Estimates, from a fitted model

# ML-estimated a-axis lattice constant [Å]; ML-estimated Debye θ [K]; ML-estimated formation enthalpy [eV per atom]; ML-estimated highest optical mode frequency [cm⁻¹]
HoMn4Ga8 (I4/mmm), 7.96, 353, -0.30, 282
Ti0.85Mo0.15 (P63/mmc), 4.367, 347, -0.03, 278
Ce0.63La0.37 (Fm-3m), 6.55, 132, -0.07, 163
CeSc0.76Ti0.19Sb (I4/mmm), 5.894, 228, -0.98, 225
Ti0.942Ho0.2Fe1.702Mo0.156 (P63/mmc), 6.86, 421, -0.24, 369
Al5Mn2 (I4/mmm), 7.17, 564, -0.22, 405
Hf9Mo4Ni0.85Co0.15O0.84 (P63/mmc), 8.61, 248, -0.48, 367
Pd1.58Mn0.42Si (P-62m), 7.31, 292, -0.62, 350
RbFeBr3 (P63/mmc), 7.72, 142, -1.34, 225
Zr2In (I4/mcm), 6.219, 295, -0.39, 219
Zn0.8Re0.2 (P63/mmc), 5.874, 296, -0.01, 255
Fe3PdN (Pm-3m), 3.857, 325, -0.14, 556
Tb3Co13B2 (P6/mmm), 5.005, 359, -0.26, 445
Na3Ag3Sb2 (R-3m), 5.734, 184, -0.27, 208
Fe2Hf0.66Nb0.34 (P63/mmc), 5.463, 395, -0.24, 344
La0.7Tb0.25Eu0.05Al0.95Fe0.05O3 (R-3c), 6.101, 568, -3.64, 788
SrH5BrO3 (P4/nmm), 6.35, 314, -1.55, 3375
Cu4Sb9.87Si2.13 (Im-3), 8.62, 233, -0.02, 315
In3As (I4/mmm), 5.129, 167, -0.09, 152
Sr2H3ClO3 (R-3m), 5.860, 294, -2.18, 3490
SrSnF6 (P42/mmc), 8.05, 256, -3.27, 627
Mg2Ge0.53Si0.47 (Fm-3m), 6.33, 518, -0.31, 280
pyrochlore Dy2Ru2O7, 10.46, 469, -2.50, 697
Pb(BiO3)2 (P42/mnm), 5.207, 276, -1.04, 633